Estimates, from a fitted model

Columns: ML-estimated bandgap [eV]; ML-estimated Debye temperature Θ_D [K]
SrZr2PbO6 3.92, 449
Na0.6H0.4SbSeO 1.86, 188
Pb0.99Zn0.01Se 0.26, 163
Ba2GdB1.99Al0.01O6Cl 5.42, 326
P21/c AgScSnS4 1.41, 258
Na2GePbS4 2.38, 219
Y1.5Nd0.5ZrO5 4.95, 517
K2Pb3(SbS5)2 1.83, 174